Properties predicted by machine learning (not first-principles results).

[ML-r2SCAN with hybrid band edges] 4H-SiC covered by a-Zr0.6Sc0.4O1.8 (remark: a learned potential made the glass; this method failed a lab check): conduction-band offset (insulator minus the semiconductor) = 0.40 eV